Predictions of a model fitted to DFT for real and hypothetical materials

| Formula | Space group | Functional | Heat of formation [eV/atom] |
|---|---|---|---|
| La₃SbO₃ | C2/m, #12 | ML-DFT (r2SCAN) | -3.1 |